compound	symmetry	case	theory	remark	result
monoclinic In3PdCa6	P21/m	-	ML-r²SCAN	-	E_coh with spin-orbit coupling 2.88 eV per atom
tetragonal Pd4La4Y	I4/m	-	ML-r²SCAN	-	maximum ρλ over the transport axes 23.3 ×10⁻¹⁶ Ω m²
orthorhombic Au3Ca7	Pbca	-	ML-r²SCAN	-	minimum unscreened plasma energy over polarizations 2.08 eV
cubic TaInF6	Fm-3m	-	ML-r²SCAN	-	average elastic wave velocity v_m 1.35 km s⁻¹
cubic YCaSbGe	F-43m	-	ML-r²SCAN	-	reflectance at 550 nm 40.1 %
Ca2AlVO6	P21/c	at 300 K	ML-r²SCAN	-	lattice thermal conductivity at a crystallite size of 100 nm 4.4 W/(m K)
CoOs2Ir	I4/mmm	-	ML-r²SCAN	-	imaginary part of the relative permittivity at 633 nm 42.8
orthorhombic Rh3Co13	Amm2	-	ML-r²SCAN	-	modulus of the electron spin polarization P(E_F) 63.0 %
triclinic Tl11H14AuCl4IOS	P-1	-	ML-r2SCAN+rVV10	-	conduction-band density-of-states effective mass 1.23 m0
tetragonal Ta2SrCs2O7	I4/mmm	-	ML-HSE06	-	estimated E_g (direct) 4.01 eV
BaGa2Si2O8	C2/c	interstitial O	ML-r2SCAN with HSE06 band edges	further charges may be stable	trap depth E_c − E_t (0/−1) 2.80 eV
orthorhombic HfSc2O5	Cmcm	-	ML-r²SCAN	-	vibrational energy at 0 K 68.4 meV atom⁻¹